Estimates, from a fitted model

ML-estimated band gap [electron volts]
NaInSe1.2S0.8 is 2.54
W0.6Te0.4O2 (R3m) is 2.14
AgCrS1.9Te0.1 is 0.97
CoKSb is 0.39
K6Ta3.69Nb0.31S22 is 2.03
KCu3.68Tl0.32S4As (P21) is 1.87
GaO4V is 3.03
CuI2 is 1.48
Cl8Hg3S2Sb2 is 3.36
Lu1.92Sm0.08O3 is 5.61
As2Mn2O11Te2 is 3.20
CuF11Ga3 is 4.36
YErCuO4 is 1.69
LiSe2Tb is 2.58
Na0.08Li0.92FeP2O7 is 2.62
Rb2SnBr4.67I1.33 (Fm-3m) is 2.18